Values estimated by a neural network for real and hypothetical materials.

With ML-PBEsol, we obtain for PrLuO3 (Pnma) a modulus of rigidity (G) of 73 GPa.